Compound; Symmetry; Method; Result
ordered Sr4Si1.5Sn1.5IrO12; P4/m; ML-r2SCAN shifted to the HSE06 gap; refractive index at 589 nm (across c) 2.09
LaCu; R-3m; ML-DFT (r2SCAN); states at Fermi level 0.69 per eV per atom
Cs3SnO3; C2/m; ML-hybrid DFT (HSE06); predicted band gap with spin-orbit coupling 3.27 eV
TmIn4Ga8; P-3m1; ML-DFT (r2SCAN); resistivity times mean free path along best axis 11.5 ×10⁻¹⁶ Ω m²